Machine-learning estimates, not calculations

monoclinic HfO2, substitutional Ag on the Hf site and a single Fe interstitial on neighbouring sites by estimated HSE06 (remark: shallow levels aren't counted) -> ε(-1/-2) − E_V 3.27 eV